| compound | functional | dens. [g cm⁻³] |
|---|---|---|
| Si<sub>0.71</sub>Nb<sub>0.21</sub>Y<sub>0.08</sub>O<sub>1.054</sub>N<sub>0.674</sub> glass | an ML model of a learned potential | 3.44 |
| Y<sub>7</sub>Ge<sub>10</sub>Se<sub>67</sub>S<sub>16</sub> glass | an ML model of a learned potential | 3.85 |
| Ge<sub>3</sub>Si<sub>6</sub>S<sub>91</sub> glass | an ML model of a learned potential | 1.95 |
| amorphous Si84Ta9Mg7 oxynitride with 17% N | an ML model of a learned potential | 2.95 |
| Ta<sub>0.7</sub>Al<sub>0.3</sub>O<sub>1.17</sub>N<sub>0.687</sub> glass | an ML model of a learned potential | 6.09 |
| amorphous Si91Al9 oxynitride with 37% N | an ML model of a learned potential | 2.62 |
| amorphous As30Ga52Ge18 | an ML model of a learned potential | 4.84 |
| (SiO<sub>2</sub>)<sub>0.563</sub>(Sc<sub>2</sub>O<sub>3</sub>)<sub>0.149</sub>(MgO)<sub>0.287</sub> glass | an ML model of a learned potential | 2.82 |
| amorphous Si57Sr43 oxide | an ML model of a learned potential | 3.36 |
| (SiO<sub>2</sub>)<sub>0.62</sub>(MgO)<sub>0.31</sub>(Ta<sub>2</sub>O<sub>5</sub>)<sub>0.07</sub> glass | an ML model of a learned potential | 3.24 |
| (Al<sub>2</sub>O<sub>3</sub>)<sub>0.406</sub>(SiO<sub>2</sub>)<sub>0.438</sub>(La<sub>2</sub>O<sub>3</sub>)<sub>0.156</sub> glass | an ML model of a learned potential | 3.53 |
| (SiO<sub>2</sub>)<sub>0.675</sub>(Y<sub>2</sub>O<sub>3</sub>)<sub>0.199</sub>(La<sub>2</sub>O<sub>3</sub>)<sub>0.073</sub>(Al<sub>2</sub>O<sub>3</sub>)<sub>0.053</sub> glass | an ML model of a learned potential | 3.74 |
| Ge<sub>7</sub>As<sub>5</sub>Sb<sub>21</sub>Se<sub>67</sub> glass | an ML model of a learned potential | 4.74 |
| Si<sub>0.48</sub>La<sub>0.48</sub>Al<sub>0.04</sub>O<sub>0.87</sub>N<sub>0.58</sub> glass | an ML model of a learned potential | 4.83 |
| Ga<sub>12</sub>As<sub>15</sub>S<sub>73</sub> glass | an ML model of a learned potential | 2.69 |
| Ga<sub>20</sub>Ge<sub>14</sub>Si<sub>11</sub>Se<sub>3</sub>S<sub>52</sub> glass | an ML model of a learned potential | 3.04 |
| amorphous Si54Mo46 oxide | an ML model of a learned potential | 3.12 |
| Y<sub>0.49</sub>Si<sub>0.36</sub>Al<sub>0.1</sub>Ti<sub>0.05</sub>O<sub>1.326</sub>N<sub>0.253</sub> glass | an ML model of a learned potential | 4.07 |
| amorphous Al57Si35Ca8 oxynitride with 30% N | an ML model of a learned potential | 2.89 |
| Ge<sub>0.48</sub>Y<sub>0.4</sub>Al<sub>0.12</sub>O<sub>1.119</sub>N<sub>0.414</sub> glass | an ML model of a learned potential | 4.50 |
| (SiO<sub>2</sub>)<sub>0.674</sub>(MgO)<sub>0.221</sub>(Al<sub>2</sub>O<sub>3</sub>)<sub>0.105</sub> glass | an ML model of a learned potential | 2.43 |
| amorphous Ge24Si19Sb11S23Te23 | an ML model of a learned potential | 3.93 |
| (SiO<sub>2</sub>)<sub>0.824</sub>(Sc<sub>2</sub>O<sub>3</sub>)<sub>0.124</sub>(Y<sub>2</sub>O<sub>3</sub>)<sub>0.053</sub> glass | an ML model of a learned potential | 2.72 |
| Ge<sub>0.87</sub>Sr<sub>0.13</sub>O<sub>1.16</sub>N<sub>0.474</sub> glass | an ML model of a learned potential | 3.96 |